ML estimates for real and hypothetical materials

RbKSeO3 (P-3m1), (10-13) surface, from the bulk band edges
functional: ML-HSE06 hybrid DFT
VBM depth below vacuum: 5.84 eV

rhombohedral Gd2NiSnO6 (10-14) (R-3), from the bulk band edges
functional: ML-HSE06 hybrid DFT
VBM depth below vacuum: 6.93 eV

rhombohedral Gd2Dy4Te3O6 (11-23) (R3), from the bulk band edges
functional: ML-r2SCAN meta-GGA
remark: 4f levels left out
VBM depth below vacuum: 4.57 eV

orthorhombic LiBGeS (001) (I212121), from the bulk band edges
functional: ML-r2SCAN meta-GGA
VBM depth below vacuum: 4.77 eV

orthorhombic ZnScGaS4 (210) (P2221), from the bulk band edges
functional: ML-r²SCAN+rVV10
VBM depth below vacuum: 6.42 eV

rhombohedral ordered As2Se2.25S0.75 (3-2-12) (R-3), from the bulk band edges
functional: ML-r²SCAN+rVV10
VBM depth below vacuum: 5.51 eV

SrSm2Se4 (R-3m), (0001) surface, from the bulk band edges
functional: ML-HSE06 hybrid DFT
remark: 4f levels left out
VBM depth below vacuum: 6.69 eV

monoclinic Tb3Si2O8Br (20-1) (C2/c), from the bulk band edges
functional: ML-HSE06 hybrid DFT
remark: 4f levels left out
VBM depth below vacuum: 8.05 eV

triclinic CdNiO3 (010) (P-1), from the bulk band edges
functional: ML-HSE06 hybrid DFT
VBM depth below vacuum: 6.75 eV

rhombohedral HfSnO3 (0001) (R-3), from the bulk band edges
functional: ML-r2SCAN meta-GGA
VBM depth below vacuum: 4.95 eV

monoclinic NaHSeO4 (011) (P21/c), from the bulk band edges
functional: ML-r²SCAN+rVV10
VBM depth below vacuum: 8.13 eV

triclinic Ho3TaO7 (010) (P1), from the bulk band edges
functional: ML-HSE06 hybrid DFT
remark: 4f levels left out
VBM depth below vacuum: 7.11 eV